Formula & Space group & Functional & Result \\
\hline
HgTiSe & P3m1 & ML-r2SCAN+rVV10 & constant-volume specific heat capacity at 298 K 0.216 kJ/(kg K) \\
Ca2InSn2 & P4/mbm & ML-r²SCAN & V/N 28.5 Å3/atom \\
cubic ScIn₄Zn & No. 216 & ML-r²SCAN & V/N 23.0 Å3/atom \\
Ti21Ga3Fe7Ir28Rh7 & P31m & ML-r²SCAN & speed of sound (transverse waves) 2.78 km/s \\
rhombohedral Zr₂RhGa₃ & No. 166 & ML-r²SCAN & ε2^inter(3 eV) 13.1 \\
tetragonal La₂Zn₃AgGe₄ & No. 115 & ML-r²SCAN & Debye-averaged speed of sound 2.56 km/s \\
Sc9Sb2P3Ir2 & Pma2 & ML-r²SCAN & visible light transmittance of a 10 nm film 33.5 % \\
monoclinic RbCaScS₃ & No. 11 & ML-r²SCAN & predicted V(∂Eg^dir/∂V) 1.35 eV \\